crystal	space group	theory	direct absorption onset at α = 1 μm⁻¹ [eV]
Fr2YbAg5Sn6Br22	Cc	ML-r²SCAN+rVV10 shifted to the HSE06 gap	1.48
ScSbO3	R3m	ML-r²SCAN+rVV10 shifted to the HSE06 gap	4.85